# Properties predicted by machine learning (not first-principles results)

We ran ML-r2SCAN+rVV10 on non-crystalline HfO2–Al2O3–Ta2O5–SiO2 (42.2 mol% HfO2, 18.4 mol% Al2O3, 17.7 mol% Ta2O5, 21.8 mol% SiO2) (remark: a learned potential made the glass) and found that its formation energy per atom is -3.26 eV per atom.
We ran ML-r2SCAN+rVV10 with HSE06 band edges on a lithium-for-cadmium substitution in tetragonal CdSiSb2 in I-42d, no. 122 (remark: further charges may be stable) and found that its acceptor ionization energy (0/−) is 0.01 eV.
We ran ML-GGA-PBEsol on a (10-11)-oriented rhombohedral Eu3Ge2 surface in R-3, no. 148 and found that its work function is 2.73 eV.
When the LaPt5/AlGaAs2(001) interface is calculated with ML-r2SCAN with HSE06 band edges (remark: this method failed a lab check), the Schottky barrier height for electrons is 0.97 eV.